Formula; Theory; Remark; Form. energy [eV per atom]
amorphous Ga–S (80 at.% Ga and 20 at.% S); ML-r²SCAN+D3; a learned potential made the glass; -0.52